crystal	symmetry	theory	phonon free energy at 100 K [meV atom⁻¹]
K2Li3FeO4	Pnnm	ML-r2SCAN+U	60.2